Surrogate-model predictions

| Compound | Method | Remark | Result |
|---|---|---|---|
| trigonal discandium carbide (0001)/rhombohedral sodium yttrium sulfide (0001) stack | ML-r2SCAN+rVV10 | this method failed a lab check: work of separation | work of separation per unit area 0.3 J/m² |
| hexagonal ruthenium(10-10)/cubic ruthenium aluminide (110) stack | ML-r2SCAN+rVV10 | - | work of separation per unit area 4.8 J/m² |
| fcc actinium(111)/hcp lutetium(0001) stack | ML-r2SCAN+rVV10 | - | work of separation per unit area 1.9 J/m² |
| zirconium(0001) on a dititanium nitride (101) (anti-rutile type) substrate | ML-r2SCAN+rVV10 | this method has passed no lab check, and failed one on pairs that react | interface separation energy 3.7 J/m² |
| FeB-type zirconium monogermanide (110)/rhombohedral RbNdS2(10-11) stack | ML-r2SCAN+rVV10 | this method failed a lab check: work of separation | work of separation per unit area 0.7 J/m² |
| nickel(001) on a Si-terminated trivanadium silicide (111) (A15 type) substrate | ML-r2SCAN+rVV10 | this method has passed no lab check, and failed one on pairs that react | interface separation energy 4.6 J/m² |
| F-43m AlP(110) on P63/mmc WSe2(0001) | ML-r2SCAN+rVV10 | - | work of separation per unit area 0.2 J/m² |
| orthorhombic ZrPtGe(001)/orthorhombic CaAg(010) stack | ML-r2SCAN+rVV10 | - | work of separation per unit area 2.1 J/m² |
| I41/a BaWO4(001) on R-3m CuAlO2(01-12) | ML-r2SCAN+rVV10 | - | work of separation per unit area 1 J/m² |
| orthorhombic antiperovskite Sr3SiO(100)/rock-salt potassium hydride (110) stack | ML-r2SCAN+rVV10 | - | work of separation per unit area 0.5 J/m² |
| orthorhombic AgCu2PS4(010)/wurtz-stannite Cu2MgSiS4(010) stack | ML-r2SCAN+rVV10 | - | work of separation per unit area 0.8 J/m² |
| cubic nickel monoaluminide (110)/hexagonal cobalt(10-11) stack | ML-r2SCAN+rVV10 | - | work of separation per unit area 3.7 J/m² |
| cubic Cu3Au(110)/cubic LaPd3(110) stack | ML-r2SCAN+rVV10 | - | work of separation per unit area 3 J/m² |
| orthorhombic hafnium pentatelluride (010)/tetragonal tin(101) stack | ML-r2SCAN+rVV10 | - | work of separation per unit area 0.4 J/m² |
| cerium(111) on a N-terminated tantalum nitride (11−21) (ε-TaN structure) substrate | ML-r2SCAN+rVV10 | this method has passed no lab check, and failed one on pairs that react | interface separation energy 3.7 J/m² |
| AlB2-type ThNi2(10-11)/hexagonal NbAu2(10-10) stack | ML-r2SCAN+rVV10 | - | work of separation per unit area 3.8 J/m² |
| Fm-3m Th(110) on R-3 ZnSnF6(11-20) | ML-r2SCAN+rVV10 | this method failed a lab check: work of separation | work of separation per unit area 3.6 J/m² |
| tetragonal zirconia(100)/orthorhombic barium cerate (001) stack | ML-r2SCAN+rVV10 | - | work of separation per unit area 2.2 J/m² |
| hexagonal NbAu2(10-10)/hexagonal molybdenum ditelluride (0001) stack | ML-r2SCAN+rVV10 | this method failed a lab check: work of separation | work of separation per unit area 1.4 J/m² |
| tetragonal hafnium dihydride (112)/hexagonal lanthanum(0001) stack | ML-r2SCAN+rVV10 | - | work of separation per unit area 2.4 J/m² |
| orthorhombic molybdenum diphosphide (111)/hexagonal titanium monoselenide (10-10) stack | ML-r2SCAN+rVV10 | - | work of separation per unit area 1.2 J/m² |
| Au(111) on BaO-ended BaTiO3(001) (cubic perovskite structure) | ML-r2SCAN+rVV10 | this method failed a lab check: a work of adhesion's change between two substrates | interface separation energy 0.8 J/m² |
| tetragonal Nb5Se4(110)/cubic LuPd(100) stack | ML-r2SCAN+rVV10 | - | work of separation per unit area 2.3 J/m² |
| half-Heusler TmNiSb(110)/tetragonal copper zinc germanium sulfide (110) stack | ML-r2SCAN+rVV10 | - | work of separation per unit area 1.7 J/m² |
| tetragonal titanium aluminide (110)/fcc platinum(110) stack | ML-r2SCAN+rVV10 | - | work of separation per unit area 5.5 J/m² |
| cubic Ba3SnO(110)/cubic PdCu3(110) stack | ML-r2SCAN+rVV10 | - | work of separation per unit area 1.6 J/m² |
| cubic niobium-tin(110)/cubic copper(I) chloride (110) stack | ML-r2SCAN+rVV10 | this method failed a lab check: work of separation | work of separation per unit area 2.4 J/m² |
| hexagonal hafnium(0001)/cubic Pd3Sn(111) stack | ML-r2SCAN+rVV10 | - | work of separation per unit area 4.1 J/m² |
| P63/mmc Co(10-10) on Fddd RuAl2(101) | ML-r2SCAN+rVV10 | this method failed a lab check: work of separation | work of separation per unit area 4.1 J/m² |
| Pm-3m TmMg(100) on Im-3m Na(110) | ML-r2SCAN+rVV10 | - | work of separation per unit area 0.9 J/m² |
| Pbcm PbO(100) on R-3c LaAlO3(10-11) | ML-r2SCAN+rVV10 | - | work of separation per unit area 0.6 J/m² |
| orthorhombic HfGeTe4(010)/rhombohedral NaInSe2(01-12) stack | ML-r2SCAN+rVV10 | - | work of separation per unit area 0.2 J/m² |